These calculated values have been blurred a little, so none is exact

Q: What does approximate HSE06 give for Mg substituting for Zn with the Si-on-Ga substitution as its nearest neighbour in crystalline InGaZnO4, with Ga and Zn ordered in rows?
A: The complex binding energy with E_F at mid-gap is 0.27 eV.

Task: estimate the approximate HSE06 result for the F-on-O substitution directly beside the V_Zr defect in HfZrO4 (space group Pc) (an ordered alloy) (remark: F_O–v_Zr(+1) can rearrange into a lower defect; the host may rearrange around F_O–v_Zr(+1); F_O–v_Zr can rearrange into a lower defect; v_Zr(0) can rearrange into a lower defect; the host may rearrange around v_Zr(0); v_Zr can rearrange into a lower defect).
Answer: energy lowering upon pairing, F_O(+1) + v_Zr(0) → F_O–v_Zr(+1) 0.98 eV

Task: estimate the approximate HSE06 result for the nearest-neighbour pair of the Ga-on-Si substitution and one B atom in place of a host Si atom in alpha-quartz SiO2 (space group P3221).
Answer: binding energy evaluated at the conduction band's bottom -1.02 eV

Q: What does approximate HSE06 give for Y on Hf's site next to Y on Hf's site in polar orthorhombic HfO2 (remark: the host may rearrange around Y_Hf–Y_Hf(+1); the host may rearrange around Y_Hf(+1))?
A: The binding energy associated with Y_Hf(0) + Y_Hf(+1) → Y_Hf–Y_Hf(+1) is 0.35 eV.